Surrogate-model predictions

Within ML-estimated r2SCAN+rVV10, BaMoO3(100) covered by δ-NbN(100) is found to have a work of separation of 2.14 J/m².

ZrSi2(010) covered by YRh2(110) was studied in ML-estimated r2SCAN+rVV10, where its work of separation equals 4.55 J/m².

Within ML-estimated r2SCAN+rVV10, Co2FeAl(100) covered by CuTe(001) is found to have a work of separation of 2.02 J/m².

Within ML-estimated r2SCAN+rVV10, Rb2Se(111) covered by W5Si3(101) (remark: this method failed a lab check: work of separation) is found to have a work of separation of 0.94 J/m².